Surrogate-model predictions

At the ML-estimated r2SCAN+rVV10 level, β-Mo2N (001) on rhombohedral NiS (10-11) shows a work of separation of 2.45 J m-2.